# Machine-learning estimates for real and hypothetical materials (not simulated directly)

With ML-r2SCAN, we obtain for orthorhombic Sr$_2$ScGaS$_5$ in Cmc2$_1$, No. 36 a high-frequency relative permittivity of 5.38. With ML-r2SCAN, we obtain for cubic Li$_2$MgGe in F-43m, No. 216 an ε$_{elec}$ from r2SCAN of 16.4. With ML-r2SCAN, we obtain for Cs8Lu3Ag3IrF24 in P-1 a high-frequency relative permittivity of 2.60. Calculations on tetragonal Be$_2$GeON$_2$ in P-4m2, No. 115 with ML-PBEsol+U yield a high-frequency relative permittivity of 4.51. With ML-r2SCAN and HSE06, we obtain for trigonal potassium hexafluororhenate(IV) (K$_2$ReF$_6$) in P-3m1, No. 164 a high-frequency relative permittivity of 2.19. Calculations on triclinic Gd$_4$Zr$_3$O$_{12}$ in P1, No. 1 with ML-HSE06 yield a high-frequency relative permittivity of 4.09. Calculations on triclinic C$_{20}$H$_{17}$NO$_2$ in P1, No. 1 with ML-r2SCAN yield an ε$_{elec}$ from r2SCAN of 2.96. With ML-r2SCAN, we obtain for Mg4CdSe5 in P3m1 an ε$_{elec}$ from r2SCAN of 4.61. With ML-HSE06, we obtain for C13H9NO4 in P-1 a high-frequency relative permittivity of 3.15. Calculations on orthorhombic Cd$_5$Si$_2$B$_3$O$_{12}$F$_3$ in P2$_1$2$_1$2$_1$, No. 19 with ML-HSE06 yield a high-frequency relative permittivity of 2.92. Calculations on tetragonal MgCaSn$_2$Sb$_4$ in I-4, No. 82 with ML-HSE06 yield a high-frequency relative permittivity of 11.4. Calculations on Ca3Mn4Ni2B2O15 in P21 with ML-r2SCAN+U and HSE06 yield a high-frequency relative permittivity of 4.46. Calculations on triclinic Al$_5$Ga$_2$Fe$_3$Cu$_2$O$_{17}$ in P-1, No. 2 with ML-HSE06 yield a high-frequency relative permittivity of 3.81. Calculations on orthorhombic AgPbBr$_3$ in Cmcm, No. 63 with ML-HSE06 yield a high-frequency relative permittivity of 5.16. With ML-r2SCAN and r2SCAN+rVV10, we obtain for cubic Cs$_2$TlBiSe$_3$ in P2$_1$3, No. 198 a high-frequency relative permittivity of 5.46. With ML-r2SCAN, we obtain for monoclinic K$_3$Sr$_3$Nb$_3$W$_4$O$_{24}$ in P2$_1$/c, No. 14 a high-frequency relative permittivity of 4.20. Calculations on Mg6Zn3Te2Se9S2 in P-1 with ML-r2SCAN yield an ε$_{elec}$ from r2SCAN of 6.79. With ML-HSE06, we obtain for CaGeAs2 in I-42d a high-frequency relative permittivity of 9.6. With ML-HSE06, we obtain for monoclinic Sb$_3$H$_3$TlO$_3$ in P2$_1$/c, No. 14 a high-frequency relative permittivity of 6.10. Calculations on trigonal SrCaTiAl$_2$O$_7$ in P3, No. 143 with ML-r2SCAN yield a high-frequency relative permittivity of 3.46. With ML-HSE06, we obtain for LiMn(SeO4)2 in C2/m a high-frequency relative permittivity of 3.13. Calculations on hexagonal Y$_4$Ti$_3$FeSe$_2$O$_{11}$ in P6$_3$/m, No. 176 with ML-HSE06 yield a high-frequency relative permittivity of 5.30. With ML-r2SCAN and HSE06, we obtain for trigonal Fr$_9$TeSe$_2$I$_3$O$_9$ in P3, No. 143 a high-frequency relative permittivity of 2.89. Calculations on monoclinic C$_6$H$_4$O$_2$NI in P2$_1$, No. 4 with ML-r2SCAN and r2SCAN+rVV10 yield a high-frequency relative permittivity of 3.34.